- In12 Mn3 O2 S1 Te18 (P2_1/c, No. 14), Mn_In + In_Mn antisite pair, charge: 0: ML-r2SCAN energy to exchange two nearby atoms 0.6 eV
- GaTi4N3 (P63/mmc), Ga and Ti on each other's sites, charge: 0: ML-r2SCAN energy to exchange two nearby atoms 4.1 eV